Rough figures, taken from calculations and perturbed at random

Task: estimate the approximate HSE result for a H interstitial adjacent to a substitutional Sb atom in silicon.
Answer: binding energy (positive if they attract) (Fermi level at the conduction band's bottom) 1.54 eV

Task: estimate the approximate HSE result for O at the N position adjacent to As at the N position in gallium(III) nitride.
Answer: transition level above valence band (+2/+1) 0.33 eV

Q: What does approximate HSE give for Al on Si's site next to N on C's site in 3C-SiC (F-43m) (remark: Al_Si(0) may not be converged)?
A: The binding energy (positive if they attract) (Fermi level at the valence band's top) is 0.66 eV.

Q: What does approximate HSE give for N on O's site in beta-Ga2O3 (C2/m)?
A: The transition level above valence band (+2/+1) is 1.42 eV.